Approximate values from a learned model for real and hypothetical materials:

ML-r2SCAN+rVV10 run on In4Ba2SP4 (Cc) finished: hole density of states mass = 1.39 m_e